ML-r2SCAN+U predicts that Na2CaZnP2O8 (Pna21) (remark: without LO-TO splitting) has a top zone-centre optical mode of 1151 1/cm.

ML-r2SCAN+rVV10 gives triclinic V2IrO7 (P-1) (remark: without LO-TO splitting) a top zone-centre optical mode of 938 1/cm.